Surrogate-model predictions

With ML-predicted HSE06, we obtain for Te on S's site next to interstitial Be in 2H-MoS2 in P63/mmc (remark: shallow levels aren't counted) a (+/0) charge transition level above the VBM of 1.07 eV.
Calculations on a defect pair of a Mo-for-Hf substitution and a Nb-for-Hf substitution in monoclinic hafnium oxide with surrogate HSE06 (remark: shallow levels aren't counted) yield a (2+/+) charge transition level above the VBM of 3.05 eV.
Calculations on a defect pair of an As-for-O substitution and a C-for-O substitution in ceria (CeO2) in Fm-3m, #225 with surrogate HSE06 (remark: shallow levels aren't counted) yield a (8+/7+) charge transition level above the VBM of 0.61 eV.
With ML-HSE06, we obtain for P on Ca's site next to a vacancy of F in CaF2 in Fm-3m (remark: shallow levels aren't counted) a (−/2−) charge transition level above the VBM of 7.31 eV.
With ML-HSE06, we obtain for a defect pair of an Al-for-Zr substitution and Cr in an interstitial position in baddeleyite (zirconia) (remark: shallow levels aren't counted) a (0/−) charge transition level above the VBM of 4.29 eV.
Calculations on In on Si's site next to Zn on Si's site in diamond cubic Si in Fd-3m with estimated HSE06 (remark: shallow levels aren't counted) yield a (0/−) charge transition level above the VBM of 0.51 eV.
With surrogate HSE06, we obtain for a defect pair of a La-for-Al substitution and H in an interstitial position in theta-alumina (remark: shallow levels aren't counted) a (2+/+) charge transition level above the VBM of 0.11 eV.
With ML-estimated HSE06, we obtain for a defect pair of F in an interstitial position and Fe in an interstitial position in wurtzite beryllium oxide (remark: shallow levels aren't counted) a (3−/5−) charge transition level above the VBM of 9.23 eV.
With ML-HSE06, we obtain for Mg on Si's site next to interstitial O in alpha-quartz SiO2 in P3221 (remark: shallow levels aren't counted) a (2+/+) charge transition level above the VBM of 0.98 eV.
Calculations on a defect pair of a P-for-N substitution and a vacancy on the Al sublattice in w-aluminum nitride with ML-predicted HSE06 (remark: shallow levels aren't counted) yield a (+/0) charge transition level above the VBM of 2.03 eV.
Calculations on a defect pair of a W-for-Ga substitution and a Ga interstitial in wurtzite gallium nitride with estimated HSE06 (remark: shallow levels aren't counted) yield a (5+/4+) charge transition level above the VBM of 0.44 eV.
Calculations on a defect pair of Li in an interstitial position and a Zn interstitial in wurtzite zinc oxide in P63mc, #186 with ML-estimated HSE06 (remark: shallow levels aren't counted) yield a (3+/+) charge transition level above the VBM of 2.28 eV.